Machine-learning estimates, not calculations

L12 ThRh3(110)/cubic NiAl(110) by surrogate r2SCAN+rVV10 → ideal work of separation 4.3 J/m2
TiSi2(010) (Fddd)/tetragonal BaCu2O2(001) by surrogate r2SCAN+rVV10 (remark: this method failed a lab check: work of separation) → ideal work of separation 2.3 J/m2
AgMg(110)/TiB(210) interface by surrogate r2SCAN+rVV10 (remark: this method has passed no lab check, and failed one on pairs that react) → ideal work of separation 2.4 J/m2
tetragonal MoSi2(101)/bcc Na(100) by surrogate r2SCAN+rVV10 → ideal work of separation 1.5 J/m2
Fm-3m SrS(100) on I-43m Li3NbO4(100) by surrogate r2SCAN+rVV10 → ideal work of separation 0.5 J/m2
Cmce Ga(111) on Pnnm PtGe2(010) by surrogate r2SCAN+rVV10 → ideal work of separation 1.9 J/m2
cubic TiW(100) [bcc (100)]/hexagonal LaZn5(0001) by surrogate r2SCAN+rVV10 → ideal work of separation 3.4 J/m2
trigonal PtSe2(0001)/cubic CuCl(111)A by surrogate r2SCAN+rVV10 (remark: this method failed a lab check: work of separation) → ideal work of separation 0.3 J/m2